Throughout this document, values are a machine-learned model's estimates of what the named functional would produce, not calculations or measurements. Some random noise has been added.

This section concerns the C2BiV cluster in diamond-cubic germanium (remark: all defects neutral), whose cumulative binding energy in ML-HSE06 is 2.0 eV.
At the ML-HSE06 level, the binding energy E$_b$ for neutral pair from neutral constituents (positive = bound) for Mg on Si's site next to interstitial Cr in diamond cubic Si (Fd-3m) is 2.1 eV.
ML-HSE06 puts the interstitial-to-cluster binding energy for Ge containing one Ti atom in an interstitial position attached to the Si2V cluster (remark: all defects neutral) at about 3.2 eV.
Method: ML-HSE06; property: binding energy of the added interstitial; structure: a vacancy whose nearest neighbours include two Ga in diamond-cubic Ge (Fd-3m) after capturing an interstitial Ru atom (remark: all defects neutral); value: about 3.1 eV.
With exchange and correlation described by ML-HSE06, the binding energy (positive if they attract) (between neutral defects) for a defect pair of oxygen at an interstitial site and substitutional silver in diamond cubic silicon (Fd-3m) is 0.5 eV.
The entry for a vanadium substitutional adjacent to an indium substitutional in diamond cubic elemental silicon (No. 227) records the ML-HSE06 binding energy (positive if they attract) (between neutral defects) as 1.63 eV.
In this work, the total cluster binding energy for a vacancy with one Si and one Be on neighbouring lattice sites in diamond-cubic Ge (Fd-3m) (remark: all defects neutral) at the ML-HSE06 level is 0.6 eV.
ML-HSE06 | one O atom in an interstitial position held at the Mg4V complex in Si-I (remark: all defects neutral) | interstitial trapping energy | 3.7 eV
Evaluating the binding energy (positive if they attract) (between neutral defects) for the complex formed by Ca incorporated on the Si sublattice and Sb incorporated on the Ge sublattice in zinc blende SiGe (No. 216, an ordered alloy) with ML-HSE06 gives 1.42 eV.
For Mn at an interstitial site attached to a vacancy whose nearest neighbours include four Se in Si (silicon), ML-HSE06 gives the sequential binding energy (energy with which the preformed neutral cluster holds one further neutral interstitial) as about 0.27 eV.
If ML-HSE06 is used for the vacancy-dopant cluster Te2V in diamond-cubic Ge (Fd-3m) after capturing the Pd interstitial, the resulting interstitial trapping energy (energy before capture minus energy after, neutral charge states throughout) is about 2.1 eV.
Estimated E_bind (positive = bound) for neutral pair from neutral constituents for substitutional Te neighboring substitutional Hf in Ge (ML-HSE06): 1.2 eV.
Entry for Y on Ge's site next to interstitial Zn in zinc-blende SiGe (F-43m, an ordered alloy): ML-HSE06 binding energy (positive if they attract) (between neutral defects) = 3.3 eV.
Entry for a pair made of Ti on a lattice site and Au on a lattice site in Ge: ML-HSE06 pairing energy (neutral pair from neutral constituents, > 0 is attractive) = about 0.7 eV.
In the case of the Al_Si-Hf_Si complex in diamond cubic Si, the binding energy (positive if they attract) (between neutral defects) from ML-HSE06 is 0.4 eV.
The association energy (positive = bound) for neutral pair from neutral constituents for Ru on Ge's site next to Sr on Ge's site in zinc-blende SiGe (F-43m, an ordered alloy), according to ML-HSE06, is 1.12 eV.
ML-HSE06 predicts the Eb (neutral pair from neutral constituents, isolated defects minus complex) for a Mg–Ni defect pair (Mg_Si–Ni_Si) in Si-I to be 1.31 eV.
With ML-HSE06, the E_bind (energy released on pairing) for neutral pair from neutral constituents for a complex of a Ta interstitial and Sr on a lattice site in diamond-cubic Ge is 2.33 eV.
